Task: estimate the ML-r²SCAN result for BaAs₂Se₆ [#15].
Answer: electron effective mass 0.7 m₀

Task: estimate the ML-r²SCAN+rVV10 result for Cs4RbNa3Sb4 [Pbca].
Answer: direction-averaged phonon thermal conductivity of the isotopically pure crystal at 300 K from the Boltzmann transport equation with r2SCAN 0.4 W/mK